Machine-learning estimates, not calculations

monoclinic ZrO2, F dopant on an O site adjacent to an O antisite on the Zr site (FO–OZr) by estimated hybrid DFT (HSE06) (remark: shallow levels aren't counted) => charge-state transition level (+/0) referenced to the VBM 3.02 eV
4H-SiC, Cl dopant on a C site adjacent to a Te dopant on a C site (ClC–TeC) by ML-estimated hybrid DFT (HSE06) (remark: shallow levels aren't counted) => charge-state transition level (+/0) referenced to the VBM 2.58 eV